ML estimates for real and hypothetical materials (not simulated directly):

With ML-HSE, we obtain for K6LaP3 (potassium lanthanum phosphide) in R-3m, No. 166 a volumetric mass density of 2.20 g cm⁻³.